Throughout this document, values are a machine-learned model's estimates of what the named functional would produce, not calculations or measurements. Some random noise has been added.

For Ba(110) deposited over chlorine at a coverage of 2.00 ML on Ta2C(01-11) (remark: not checked against measurements), the estimated r²SCAN relaxed separation work (lower of the values for leaving the impurity on the film or on the substrate) is 0.3 J/m2.
Estimated HSE06 | a complex of a single silicon atom replacing Se and the vanadium-on-W substitution at nearest-neighbour separation in single-layer WSe2 | neutral-state binding energy | about 0.8 eV
For the RhSi (FeSi type)/Si(110) heterointerface hosting zinc on a host lattice site (remark: an idealized interface), we find the estimated r²SCAN bulk-to-interface segregation energy to be -2.0 eV.
Method: estimated HSE06; property: complex binding energy (isolated defects minus complex) for neutral pair from neutral constituents; structure: a nearest-neighbor F_i–Mo_i pair in diamond-cubic germanium (Fd-3m, no. 227); value: 1.06 eV.
Q: What is the estimated HSE06 binding energy (positive if they attract) (between neutral defects) for interstitial Li next to interstitial Ni in C (Fd-3m)? A: 2.8 eV.
The best-site segregation energy (interface minus semiconductor interior) obtained with estimated r²SCAN for beryllium substituting for Ge at the boundary between Ge(111) and a film of NbNi3 (relaxed from COD 1522733) (remark: an idealized interface) is -1.0 eV.
What does estimated HSE06 give for the binding energy Eb for neutral defects (isolated defects minus complex) of Auᵢ–P_{O} in rutile titanium dioxide (#136)? 2.3 eV.
Entry for Cd_Si–Mn_i in zinc-blende SiGe (an ordered alloy): estimated HSE06 Eb (positive = bound) for neutral defects = 1.79 eV.
Based on estimated HSE06, the binding energy (positive if they attract) (between neutral defects) for F on O's site next to Ta on Ge's site in rutile GeO2 (P42/mnm) is estimated at 0.5 eV.
Question: For Pt(001) deposited over 0.44 ML of aluminum on PdCoO2(01-12) (remark: this method has passed no lab check, and failed one on pairs that react), what is the relaxed separation work (lower of the values for leaving the impurity on the film or on the substrate) in estimated r2SCAN+rVV10? Answer: 2.8 J/m2.
For tungsten at an interstitial site located at the Si(110)/GdSi (FeB type) boundary (remark: an idealized interface), the interface segregation energy (referenced to the dopant inside the semiconductor, negative if the best interface site attracts it) expected from estimated r²SCAN is -4.4 eV.
Here the relaxed work of separation (cost per unit area of detaching the film, with the impurity on the more favourable face) for the Sn(100)-on-YF3(001) interface carrying nitrogen at an areal density of 5.7 nm^-2 (remark: this method failed a lab check: a work of adhesion's change between two substrates) is given by estimated r2SCAN+rVV10 as 0.8 J/m2.
Modelling a carbon dopant on an oxygen site next to a copper dopant on a cerium site in ceria (CeO2) (Fm-3m) with estimated HSE06, one finds that the association energy (neutral defects, isolated defects minus complex) is 3.00 eV.
Going by estimated HSE06, the total association energy (energy released when the vacancy and all dopants come together, all species neutral) for a vacancy with two P and two In on neighbouring lattice sites in diamond-cubic Ge (Fd-3m) should be 4.6 eV.
